Values estimated by a neural network (not calculations).

Compound  Symmetry  System  Theory  E_surf [J/m2]
Lu5Se6  C2/m  (010) surface  ML-r²SCAN  0.56